| formula | symmetry | theory | remark | lower limit of lattice thermal conductivity [W m⁻¹ K⁻¹] |
|---|---|---|---|---|
| Hf2CuAu3Al4 | P-4m2 | ML-r2SCAN | probably metallic, and in good metals electrons carry most of the heat | 0.713 |
| tetragonal ThAu₂Ge₂ | I4/mmm, No. 139 | ML-r2SCAN | probably metallic, and in good metals electrons carry most of the heat | 0.520 |
| monoclinic Nb₃Zn₂Si₄ | C2/m, No. 12 | ML-r2SCAN | probably metallic, and in good metals electrons carry most of the heat | 1.34 |
| tetragonal Y₃Al₂CuRh₆ | P-42m, No. 111 | ML-r2SCAN | probably metallic, and in good metals electrons carry most of the heat | 0.85 |
| orthorhombic Ti₃ScC₃ | Cmcm, No. 63 | ML-r2SCAN | probably metallic, and in good metals electrons carry most of the heat | 2.12 |
| YbRuAl5 | P4/mmm | ML-r2SCAN | probably metallic, and in good metals electrons carry most of the heat | 1.05 |
| hexagonal Rh₂In | P6₃/mmc, No. 194 | ML-r2SCAN | probably metallic, and in good metals electrons carry most of the heat | 0.85 |
| monoclinic Mo₂NiPt₈ | C2/m, No. 12 | ML-r2SCAN | probably metallic, and in good metals electrons carry most of the heat | 0.88 |
| Gd2Rh2In | P4/mbm | ML-r2SCAN | probably metallic, and in good metals electrons carry most of the heat | 0.544 |
| hexagonal CaLaGe | P-62m, No. 189 | ML-r2SCAN | probably metallic, and in good metals electrons carry most of the heat | 0.550 |
| monoclinic LaScGe₂O₇ | P2₁/c, No. 14 | ML-r2SCAN+U | - | 1.22 |
| hexagonal Zr₃Ti₂Al₃ | P6₃/mcm, No. 193 | ML-r2SCAN | probably metallic, and in good metals electrons carry most of the heat | 1.07 |
| triclinic Ca₁₆H₂₄Co₂N₂O₁₀ | P-1, No. 2 | ML-r2SCAN+rVV10 | - | 1.53 |
| monoclinic Ag₂Au₄Sn₃ | C2/m, No. 12 | ML-r2SCAN | probably metallic, and in good metals electrons carry most of the heat | 0.383 |
| ZrFe4Pt5 | P4/mmm | ML-r2SCAN | probably metallic, and in good metals electrons carry most of the heat | 0.89 |
| orthorhombic NdInGa₂Si₂Sb₄ | Imm2, No. 44 | ML-r2SCAN+rVV10 | probably metallic, and in good metals electrons carry most of the heat | 0.559 |
| monoclinic SrNiAu | C2/m, No. 12 | ML-r2SCAN | probably metallic, and in good metals electrons carry most of the heat | 0.476 |
| orthorhombic La₂HoTi₂Ga₆Si₂ | Pmm2, No. 25 | ML-r2SCAN | probably metallic, and in good metals electrons carry most of the heat | 0.85 |
| La3Ga3As8 | R-3m | ML-r2SCAN+rVV10 | probably metallic, and in good metals electrons carry most of the heat | 0.616 |
| tetragonal Cr₄Mo₃Ir | P4/mmm, No. 123 | ML-r2SCAN | probably metallic, and in good metals electrons carry most of the heat | 1.21 |
| rhombohedral Co₂ZrSiO₆ | R3, No. 146 | ML-r2SCAN+U | - | 1.85 |
| monoclinic Sc₂MgSi | P2₁/m, No. 11 | ML-r2SCAN | probably metallic, and in good metals electrons carry most of the heat | 1.04 |
| monoclinic CuSe₂I | P2₁/c, No. 14 | ML-r2SCAN+rVV10 | - | 0.338 |
| tetragonal NdIr₂P₂ | P4/nmm, No. 129 | ML-r2SCAN | probably metallic, and in good metals electrons carry most of the heat | 0.91 |